Calculated results with some random noise added

Crystal	Space group	System	Theory	Result
monoclinic hafnia	P21/c	Lu–Sc complex (LuHf–ScHf)	approximate HSE06	E_b (positive = bound) for Fermi level at the conduction band minimum -0.02 eV
4H-silicon carbide	-	Cl–N complex (ClC–NC)	approximate HSE06	E_b (positive = bound) for (Cl_{C}-N_{C})[2+] from Cl_{C}[+] + N_{C}[+] 0.48 eV